Crystal & Symmetry & Theory & Predicted band gap [eV] \\
\hline
Ge$_3$WS$_5$ & Pc & ML-HSE06+D3 & 1.0 \\
In$_3$Sc$_2$Al$_2$BO$_{12}$ & I4$_1$/acd & ML-HSE06 hybrid DFT & 4.4 \\
NaSrBe$_2$P$_3$ & Pbam & ML-DD-r2SCANH & 1.2 \\
Y$_3$Zn$_2$Ge$_8$ & C2/m & ML-HSE06 hybrid DFT & 0.0 \\